Estimated by a model fitted to DFT

crystal; symmetry; system; theory; remark; result
alpha-quartz SiO2; P3221; P on Si's site next to Sr on Si's site; ML-estimated hybrid DFT (HSE06); shallow levels aren't counted; (3-/1-) level's depth below the conduction band minimum 0.43 eV
α-alumina; -; Cuᵢ–Be_Al center; ML-estimated hybrid DFT (HSE06); shallow levels aren't counted; donor ionization energy (0/1+) 4.7 eV
baddeleyite-type hafnium oxide; -; Ta_Hf–Mn_Hf center; ML-estimated hybrid DFT (HSE06); shallow levels aren't counted; (2+/3+) level's depth below the conduction band minimum 5.41 eV
cubic BAs; F-43m; As on B's site next to Hf on B's site; ML-predicted hybrid DFT (HSE06); shallow levels aren't counted; (2+/3+) level's depth below the conduction band minimum 1.47 eV
rhombohedral lanthanum aluminate; No. 167; Fᵢ–Mo_Al center; ML-hybrid DFT (HSE06); shallow levels aren't counted; donor ionization energy (0/1+) 2.21 eV
hexagonal La2O3; P-3m1; F on O's site next to interstitial Cl; estimated hybrid DFT (HSE06); shallow levels aren't counted; (2-/0) level's depth below the conduction band minimum 0.35 eV
HfZrO₄ (HZO); No. 7; Ta_Hf–Re_Zr center, ordered alloy; ML-predicted hybrid DFT (HSE06); shallow levels aren't counted; donor ionization energy (0/1+) 1.25 eV
BN (boron nitride); No. 216; Niᵢ–Liᵢ center; surrogate hybrid DFT (HSE06); shallow levels aren't counted; (1-/0) level's depth below the conduction band minimum 1.25 eV
wurtzite zinc oxide; No. 186; Oᵢ–Sn_Zn center; estimated hybrid DFT (HSE06); shallow levels aren't counted; donor ionization energy (0/1+) 0.37 eV
monoclinic zirconia; No. 14; P_Zr–F_O center; ML-predicted hybrid DFT (HSE06); shallow levels aren't counted; (2-/0) level's depth below the conduction band minimum 0.54 eV
hexagonal gallium nitride; -; Cu_Ga–Ag_Ga center; ML-hybrid DFT (HSE06); shallow levels aren't counted; donor ionization energy (0/1+) 3.13 eV
zinc-blende gallium arsenide; No. 216; C_Ga–Al_Ga center; estimated hybrid DFT (HSE06); shallow levels aren't counted; (1-/1+) level's depth below the conduction band minimum 0.11 eV
β-silicon nitride; -; Hᵢ–Sc_Si center; ML-estimated hybrid DFT (HSE06); shallow levels aren't counted; (2-/0) level's depth below the conduction band minimum 1.75 eV
zinc-blende ZnS; No. 216; Vac_S–As_Zn center; ML-estimated hybrid DFT (HSE06); shallow levels aren't counted; donor ionization energy (0/1+) 1.35 eV
ZrSiO₄ (zirconium silicate); No. 141; S_O–Al_Si center; surrogate hybrid DFT (HSE06); shallow levels aren't counted; (3+/5+) level's depth below the conduction band minimum 5.74 eV
β-Ga2O3; C2/m; Ba on Ga's site next to Ca on Ga's site; ML-hybrid DFT (HSE06); shallow levels aren't counted; (1-/0) level's depth below the conduction band minimum 2.75 eV
CaF2; Fm-3m; O on F's site next to S on F's site; ML-hybrid DFT (HSE06); shallow levels aren't counted; (4+/5+) level's depth below the conduction band minimum 9.43 eV
α-SnO; P4/nmm; Ag on Sn's site next to Ge on Sn's site; surrogate hybrid DFT (HSE06); shallow levels aren't counted; donor ionization energy (0/1+) 0.54 eV
diamond cubic Si; Fd-3m; P on Si's site next to interstitial Mn; ML-hybrid DFT (HSE06); shallow levels aren't counted; donor ionization energy (0/1+) 0.27 eV